Mg2Ga4O2S5F2 (space group P21) by ML-HSE06 hybrid DFT -> estimated bandgap energy 3.52 eV
crystalline AlC gate on HfO2, with 2 interfacial O atoms per nm² by ML-r2SCAN meta-GGA (remark: a learned potential made the glass) -> unrelaxed work of adhesion 3.47 J/m^2
Tl2SbCrF6 (space group I4/mmm) by ML-r²SCAN+U -> estimated bandgap energy 1.22 eV
MgW gate on ZrO2 by ML-r2SCAN meta-GGA (remark: a learned potential made the glass; this method failed a lab check) -> gate electrode EWF 3.54 eV